Estimates for ideal, clean interfaces

pentatitanium trisilicide (10-10)/tetragonal molybdenum dioxide (101) was studied in ML-predicted r2SCAN+rVV10, where its work of separation equals 3.95 J/m².
Within ML-predicted r2SCAN+rVV10, α-W(111)/zinc metagermanate (0001) (remark: this method failed a lab check: work of separation) is found to have a work of separation of 2.09 J/m².
Pm(0001)/hexagonal molybdenum ditelluride (0001) was studied in ML-predicted r2SCAN+rVV10 (remark: this method failed a lab check: work of separation), where its work of separation equals 1.86 J/m².
Within ML-predicted r2SCAN+rVV10, Pm-3m LaPb3(111) on Fd-3m Si(111) (remark: this method failed a lab check: work of separation) is found to have a work of separation of 2 J/m².